Estimated by a model fitted to DFT

We ran ML-estimated HSE06 on the Mg_Ga–Zn_In complex in CuAu-I ordered InGaAs₂ (an ordered alloy) and found that its binding energy of the complex for (Mg_Ga–Zn_In) (q = -1) from Mg_Ga (q = -1) + Zn_In (q = -1) + h⁺ (isolated defects minus complex) is -0.06 eV.

We ran ML-HSE06 on the Coᵢ–Hᵢ complex in tetragonal tin monoxide and found that its binding energy of the complex for (Coᵢ–Hᵢ) (q = +3) from Coᵢ (q = +2) + Hᵢ (q = +1) (isolated defects minus complex) is -0.32 eV.

We ran ML-predicted HSE06 on the Si_Hf–Crᵢ complex in ferroelectric orthorhombic hafnium oxide and found that its binding energy of the complex for (Si_Hf–Crᵢ) (q = +2) from Si_Hf (q = 0) + Crᵢ (q = +2) (isolated defects minus complex) is 1.43 eV.

We ran surrogate HSE06 on Zn on Ga's site next to interstitial Be in zinc-blende GaAs (F-43m) and found that its binding energy of the complex for neutral pair from neutral constituents (isolated defects minus complex) is 1.67 eV.

When La on Al's site next to Li on Al's site in alpha-Al2O3 (R-3c) is calculated with ML-HSE06, the binding energy of the complex for (La_Al–Li_Al) (q = +1) from La_Al (q = 0) + Li_Al (q = +1) (isolated defects minus complex) is 1.62 eV.

When Ca on Ga's site next to interstitial vanadium (V, which isn't a vacancy) in beta-Ga2O3 (C2/m) is calculated with ML-predicted HSE06, the binding energy of the complex for neutral pair from neutral constituents (isolated defects minus complex) is 3.88 eV.

When the Hf_Ce–Mo_Ce complex in ceria (CeO₂) is calculated with surrogate HSE06, the binding energy of the complex for (Hf_Ce–Mo_Ce) (q = 0) from Hf_Ce (q = 0) + Mo_Ce (q = 0) (isolated defects minus complex) is 0.19 eV.

We ran ML-predicted HSE06 on Sc on Al's site next to Sr on La's site in rhombohedral LaAlO3 (R-3c) and found that its binding energy of the complex for (Sc_Al–Sr_La) (q = +1) from Sc_Al (q = +1) + Sr_La (q = 0) (isolated defects minus complex) is 0.29 eV.